Surrogate-model predictions

compound, functional, remark, work of separation [J m⁻²]
P6_3/mcm Ti5Si3 (10-11) on C2/m Lu2Si2O7 (010), ML-estimated r²SCAN+rVV10, this method failed a lab check: work of separation, 2.4
Pm-3m LaPb3 (110) on Pm-3m TlBr (110), ML-estimated r²SCAN+rVV10, this method failed a lab check: work of separation, 0.9
I4_1/amd YSi2 (001) on P6_3/mmc Lu (0001), ML-estimated r²SCAN+rVV10, -, 3
Pm-3m LaMg(100) on P-43m Cu3VSe4(100), ML-estimated r²SCAN+rVV10, this method failed a lab check: work of separation, 2.2
P6/mmm NbB2(10-11) on P-4m2 Si3Ge(112) [diamond structure (110)], ML-estimated r²SCAN+rVV10, this method failed a lab check: work of separation, 2.2
Pm-3m TbHg (110) on Fm-3m Ag (111), ML-estimated r²SCAN+rVV10, -, 2.1
W (110)/C-terminated Ti3AlC (001) interface, ML-estimated r²SCAN+rVV10, "this method has passed no lab check, and failed one on pairs that react", 4.7
Cmcm NiB(110) on F-43m AlAs(100), ML-estimated r²SCAN+rVV10, this method failed a lab check: work of separation, 2.2
P-6m2 LiPd (10-10) on P-3m1 MgBr2 (0001), ML-estimated r²SCAN+rVV10, this method failed a lab check: work of separation, 0.5
Fm-3m InTe (100) on Cmcm CaSO4 (010), ML-estimated r²SCAN+rVV10, this method failed a lab check: work of separation, 0.2
I4/mcm Ni2B (101) on C2/c Nb2O5 (001), ML-estimated r²SCAN+rVV10, this method failed a lab check: work of separation, 1.5
Ni (111)/Si2N2O (110) interface, ML-estimated r²SCAN+rVV10, this method failed its lab check, 2.1
Fd-3m LaRh2(110) on Pnma Sb2S3(100), ML-estimated r²SCAN+rVV10, this method failed a lab check: work of separation, 2.4
Fd-3m YNi2(100) on Fm-3m ThN(100), ML-estimated r²SCAN+rVV10, -, 2.7
I4/mmm TiAl3(001) on R-3 Pd20Te7(01-12), ML-estimated r²SCAN+rVV10, -, 3.7
P4/mmm FePd (101) on Fm-3m Rh (110), ML-estimated r²SCAN+rVV10, -, 3.8
Ga(010) on CaMoO4(112) (scheelite structure), ML-estimated r²SCAN+rVV10, this method failed a lab check: a work of adhesion's change between two substrates, 0.6
Fm-3m Pt (100) on I4_1md NbP (101), ML-estimated r²SCAN+rVV10, -, 4.7
P63/mmc Zr2InN(10-10) on Fm-3m Th(100), ML-estimated r²SCAN+rVV10, -, 1.7
Fm-3m YH2 (111) on C2/m Sr2Ru3O10 (100), ML-estimated r²SCAN+rVV10, -, 3.4
Fm-3m TbTe (100) on P6_3/mmc AuSn (10-10), ML-estimated r²SCAN+rVV10, -, 1.1
P6_3/mmc Be (0001) on Cmmm BiTi8O7 (010), ML-estimated r²SCAN+rVV10, -, 1.8
Pm-3m BaNbO3(100) on C2/m TiO(20-1), ML-estimated r²SCAN+rVV10, -, 3.4
P4_2/mnm TaO2 (101) on R-3 CaMgC2O6 (10-11), ML-estimated r²SCAN+rVV10, this method failed a lab check: work of separation, 1.1